crystal & space group & system & theory & result \\
\hline
Hf4 In1 N7 Pa3 Sn2 & P4/mmm, tetragonal & - & ML-r2SCAN & formation energy -1.52 eV/atom \\
Au1 Ca2 & I4/mcm, tetragonal & (111) face & ML-r2SCAN & surface energy σ 0.64 J m-2 \\
Ca & I4$_{1}$/amd, tetragonal & dilute solid solution of indium & ML-r2SCAN & enthalpy of solution from the pure element -0.88 eV \\
Hf1 Pd6 Pt1 & P4/mmm, tetragonal & - & ML-r2SCAN & plasma energy 4.19 eV \\